## P3121 GaAsO4(0001) on P-3c1 Mg4Nb2O9(0001)
ML-r2SCAN+rVV10 with HSE06 band edges results
valence band offset Ev(GaAsO4) − Ev(Mg4Nb2O9): -0.68 eV

## CdCN2 (01-12) (R-3m)/CaNb2O6 (010) (Pbcn) heterostructure
ML-r2SCAN+rVV10 with HSE06 band edges results
valence band offset Ev(CdCN2) − Ev(CaNb2O6): 2.23 eV